Output of a DFT surrogate for real and hypothetical materials:

## CaY3Zn4Ga2 in #11
ML-r²SCAN results
intraband plasma frequency: 2.6 eV